Estimates for ideal, clean interfaces

With estimated r2SCAN+rVV10, we obtain for orthorhombic La4O4Se3(100)/trigonal La2O3(0001) a work of separation of 0.7 J/m².
Calculations on Sr(111) on Sc-terminated ScB2(11−21) with estimated r2SCAN+rVV10 (remark: this method has passed no lab check, and failed one on pairs that react) yield a work of separation of 1.1 J/m².
Calculations on Pm-3m AuZn(111) on Imm2 Cu2SnTe3(101) with estimated r2SCAN+rVV10 yield a work of separation of 1.3 J/m².
With estimated r2SCAN+rVV10, we obtain for tetragonal ZnGa2S4(100)/tetragonal ZrO2(001) a work of separation of 0.7 J/m².
With estimated r2SCAN+rVV10, we obtain for orthorhombic Ta5B6(010)/tetragonal XeF2(101) (remark: this method failed a lab check: work of separation) a work of separation of 2.8 J/m².
With estimated r2SCAN+rVV10, we obtain for spinel Mg2GeO4(111)/hexagonal AgCoO2(0001) a work of separation of 1.9 J/m².
With estimated r2SCAN+rVV10, we obtain for Fm-3m HfC(100) on Pm-3m SrZrO3(100) (remark: this method failed a lab check: work of separation) a work of separation of 1.5 J/m².
Calculations on La(001) on quartz-type SiO2(0001) with estimated r2SCAN+rVV10 (remark: this method failed a lab check: a work of adhesion's change between two substrates) yield a work of separation of 0.3 J/m².
Calculations on hexagonal VB2(10-12)/half-Heusler YPtSb(100) with estimated r2SCAN+rVV10 (remark: this method failed a lab check: work of separation) yield a work of separation of 2.6 J/m².
Calculations on Cmcm YSi(111) on Cmcm ScGe(010) with estimated r2SCAN+rVV10 yield a work of separation of 1.7 J/m².
Calculations on Fm-3m NiSi2(111) on I4/mcm Hf2Si(101) with estimated r2SCAN+rVV10 yield a work of separation of 3.2 J/m².
With estimated r2SCAN+rVV10, we obtain for fcc Co(100)/L10 MnPt(101) a work of separation of 4.1 J/m².
With estimated r2SCAN+rVV10, we obtain for cubic YPd3(100)/cubic SrPd2(110) a work of separation of 2.6 J/m².
Calculations on α-Ga(001)/hexagonal SrAgP(0001) with estimated r2SCAN+rVV10 (remark: this method failed a lab check: work of separation) yield a work of separation of 1.3 J/m².
With estimated r2SCAN+rVV10, we obtain for Sc(0001) on Sr-terminated SrVO3(001) (remark: this method has passed no lab check, and failed one on pairs that react) a work of separation of 2 J/m².
Calculations on rhombohedral Ni3S2(10-11)/tetragonal ZnF2(101) with estimated r2SCAN+rVV10 (remark: this method failed a lab check: work of separation) yield a work of separation of 0.5 J/m².